To the reader: each result here is what a machine-learned model estimates the named functional would give, not a calculation or measurement. Some random noise has been added.

At the ML-r2SCAN+rVV10 level, the work of separation after relaxation for the interface between CuZn(110) and GaN(101̄0) (wurtzite type) containing 1.2e15 Si atoms per square centimetre (remark: this method failed its lab check) is 1.77 J/m2.
We consider the Tl(0001)/Si₂N₂O(110) (sinoite type) interface with 2.0 S atoms per square nanometre (remark: this method failed its lab check), for which the ML-r2SCAN+rVV10 interfacial work of separation is about 0.81 J/m2.
Evaluating the work of separation for MoSi₂(001) (molybdenum disilicide type) coated with Al(001), with 9.8 atoms of H per square nanometre at the boundary (remark: not checked against measurements) with ML-r²SCAN gives 1.1 J/m2.
The ML-r²SCAN number for the relaxed adhesion energy (work per area to split the interface, minimized over which surface keeps the impurity) of the interface between Au(001) and Ni₂B(112) (CuAl2 type) containing O at an areal density of 4.7 nm^-2 (remark: not checked against measurements) is about 0.9 J/m2.
